Surrogate-model predictions

SiC, Sn_C + V_C complex in charge state 0, 4H | estimated r2SCAN | long-range migration barrier 5.67 eV
Ge, interstitial Cd atoms, q = 0, diamond-cubic | estimated HSE06 | migration barrier 0.83 eV
HfO2 [Pca21], Fe in interstitial configuration [0], polar orthorhombic | ML-predicted r2SCAN | migration enthalpy 1.51 eV
MoS2, interstitial H atom with charge -1, bulk 2H | surrogate r2SCAN | hopping barrier for long-range diffusion 0.64 eV
SiGe, Cu(i) in charge state -1, ordered zinc-blende | estimated HSE06 | energy barrier for diffusion (excluding formation) 0.63 eV
ZrO2 [P42/nmc], Ru migration by the interstitial mechanism, tetragonal, charge +1 | surrogate r2SCAN | long-range migration barrier 2.13 eV
bulk 2H-WS2, mobile interstitial Si in charge state +2 | surrogate r2SCAN | hopping barrier for long-range diffusion 1.32 eV
ZnSe [F-43m], mobile interstitial In in the +1 charge state, zinc-blende | surrogate r2SCAN | migration energy 0.94 eV
ZnTe [F-43m], F migration by the vacancy mechanism, zinc-blende, on Te's site, paired with a vacancy of Te, charge +1 | estimated r2SCAN | energy barrier for diffusion (excluding formation) 2.04 eV
zinc-blende AlAs, vacancy-mediated N_As (V_As partner) in charge state +1 | ML-r2SCAN | migration enthalpy 2.68 eV
GaSb [F-43m], +1 state of the Hf_Ga–V_Ga complex, zinc-blende | ML-estimated r2SCAN | migration enthalpy 1.94 eV
fcc Au, vacancy-assisted Lu on Au sites (with V_Au) | ML-predicted r2SCAN | migration barrier 1.27 eV
Al [Fm-3m], substitutional Ga on the Al sublattice diffusing with a Al vacancy, fcc | ML-predicted r2SCAN | diffusion barrier 0.85 eV
AlN [P63mc], molybdenum migration by the interstitial mechanism, wurtzite, charge +1 | ML-estimated HSE06 | migration barrier 1.92 eV
HfSiO4 [I41/amd], Au atom at an interstitial site carrying total charge +3, zircon-type | ML-estimated HSE06 | migration barrier 0.99 eV
TiO2 [I41/amd], Zn migration by the interstitial mechanism, anatase, charge +3 | ML-predicted r2SCAN | migration barrier 1 eV
orthorhombic Si2N2O, Ga atom at an interstitial site with charge +3 | ML-predicted r2SCAN | migration barrier 0.73 eV
zinc-blende InP, Ru atom at an interstitial site with charge +2 | ML-predicted HSE06 | migration barrier 1.48 eV
GeO2, Pd atom at an interstitial site [+1], α-quartz | surrogate r2SCAN | activation energy for migration 0.43 eV
CaF2 [Fm-3m], migration of interstitial As, fluorite-type, charge +1 | estimated HSE06 | hopping barrier for long-range diffusion 1.17 eV
YOF [R-3m], vanadium migration by the interstitial mechanism, rhombohedral, charge +1 | ML-estimated HSE06 hybrid DFT | migration barrier 1.88 eV
BeO, S_int in charge state +2, wurtzite | ML-HSE06 | migration barrier 1.94 eV
zinc-blende CdTe, Si on the Cd site paired with a Cd vacancy [-2] | ML-estimated r2SCAN | migration barrier 1.75 eV
C [Fd-3m], W migration by the interstitial mechanism, diamond-cubic, charge +2 | ML-estimated HSE06 | energy barrier for diffusion (excluding formation) 2.97 eV
hcp Ru, N on the Ru site paired with a Ru vacancy | ML-r2SCAN | energy barrier for diffusion (excluding formation) 1.67 eV
SnO, interstitial Ta atoms in charge state +3, tetragonal | ML-r2SCAN | energy barrier for diffusion (excluding formation) 1.21 eV
fcc Pt, Br_Pt + V_Pt complex | ML-predicted r2SCAN | migration barrier 1.01 eV
β-Ga2O3, C atom at an interstitial site [-2] | ML-predicted HSE06 | long-range migration barrier 1.65 eV
rock-salt MgO, interstitial Na atom with charge +1 | surrogate r2SCAN | long-range migration barrier 1.07 eV
In2O3, Ag(i) in the +2 charge state, bixbyite | ML-estimated r2SCAN | migration enthalpy 0.85 eV
La2O3, interstitial Br [+1], hexagonal | ML-HSE06 | diffusion barrier 1.06 eV
bcc Nb, Sn substituting Nb and migrating via a Nb vacancy | ML-estimated r2SCAN | migration barrier 1.04 eV